Predictions of a model fitted to DFT for possibly hypothetical materials

ML-r2SCAN meta-GGA run on Co3Fe3GaSc48Si17 [P4mm, tetragonal] finished: total DOS at the Fermi energy = 0.542 per eV per atom
ML-r²SCAN+rVV10 run on GeN [Fm-3m, cubic], (111) surface finished: azimuthally averaged tensile surface stress = 1.23 N/m
ML-r²SCAN shifted to the HSE06 gap run on Co2F20Hg2Mg3Pb3 [I4/mcm, tetragonal] finished: n(E ⊥ c) at 589 nm = 1.68
ML-r²SCAN+U+rVV10 run on Mg2MnVO4 [P-4] finished: d ln μ/d ln V of the magnetic moment μ = 0.18
ML-r²SCAN+U run on F4GaHg [Cmmm, orthorhombic] finished: widest phononic band gap = 11 cm⁻¹
ML-r2SCAN meta-GGA run on NdP2Pt2 [I4/mmm, tetragonal] finished: interband contribution to ε2 at 1.5 eV = 20.5
ML-r2SCAN meta-GGA run on Fe5IrY6 [Cmmm, orthorhombic] finished: minimum principal-axis bare plasma energy ħω_p,min = 2.67 eV
ML-r²SCAN shifted to the HSE06 gap run on GdV2O6(BrO3) [P-1] finished: estimated energy difference ΔE (absorption onset minus band gap) = 0.082 eV
ML-r²SCAN with spin–orbit coupling run on ClSbSe [Pnma, orthorhombic] finished: spin-splitting coefficient α for conduction electrons = 0.0000 eV Å
ML-r²SCAN+U and HSE06 run on O4RuSi [P-42_1m, tetragonal] finished: largest longitudinal piezoelectric voltage constant = 8 mV m/N
ML-r2SCAN meta-GGA run on Ga2Mg2Y [P4/mmm, tetragonal] finished: optical reflectivity R at 550 nm = 58.1 %
ML-r2SCAN meta-GGA run on ZnBi2 [P43212] finished: highest Γ-point LO phonon wavenumber = 162 cm⁻¹
ML-r²SCAN+U shifted to the HSE06 gap run on CoRh2O4 [Pnma] finished: direct-transition absorption coefficient α(589 nm) = 0.0 per μm
ML-HSE06 hybrid DFT run on O5SiSnZn [P2_1/c, monoclinic] finished: high-frequency polarizability α∞ = 9.4 Å³ per formula unit
ML-r2SCAN meta-GGA run on Al8CuRh2 [P4/mmm, tetragonal] finished: λ_dip (reflectance) = 529 nm
ML-r²SCAN+U run on LuCoO3 (lutetium cobaltite) [Pnma, orthorhombic] finished: mean acoustic wave velocity = 3.95 km/s